Approximate values from a learned model for possibly hypothetical materials.

| compound | symmetry | system | functional | remark | result |
|---|---|---|---|---|---|
| Se61Te23Ge16 glass | - | - | ML-r²SCAN+rVV10 | a learned potential made the glass | mass density ρ_m 4.61 g/cm3 |
| VCu2 | P6/mmm | - | ML-optB86b-vdW | - | formation enthalpy 0.04 eV atom⁻¹ |
| KNbTeO6 | No. 74 | (121) surface plane | ML-r2SCAN | - | E_vac − E_VBM 5.63 eV |
| Cs2AgO(NO3) | Pca21 | (010) surface, from the bulk band edges | ML-HSE06 | - | E_vac − E_VBM 3.97 eV |
| Sc3Ga4TiO12 | P-1 | - | ML-r²SCAN+U | - | valence-band hole effective mass 21.6 m₀ |
| zinc pyroarsenate | No. 12 | - | ML-GW (G0W0@r²SCAN) | - | predicted bandgap energy 4.96 eV |
| copper indium oxide | No. 194 | nitrogen atom occupying an oxygen lattice site | ML-HSE06 | further charges may be stable | acceptor ionization energy (-/0) 0.56 eV |
| monolayer ZrNCl/WSi2(110) interface | - | - | ML-r²SCAN+rVV10 with HSE06 band edges | this method failed a lab check | n-type Schottky barrier 0.14 eV |
| Hf-Ni-Au-Al compound Hf3NiAu2Al3 | No. 189 | - | ML-r2SCAN | - | formation enthalpy -0.69 eV atom⁻¹ |
| Li4Y3VO8 | C2 | - | ML-r²SCAN+U | - | conduction-band effective mass 12.2 m₀ |
| potassium vanadium sulfide KV3S7 | No. 12 | (001) surface plane | an ML model of the study of adsorption in HSE06 (starting from r²SCAN's structures) | - | OH adsorption energy (HSE06) 1.38 eV |
| rubidium carbide RbC9 | No. 191 | (10-10) surface plane | ML-r2SCAN | - | WF 2.58 eV |